HfNb5C5 in C2/m
functional: ML-DFT (r2SCAN)
reflectivity (650 nm): 53.2 %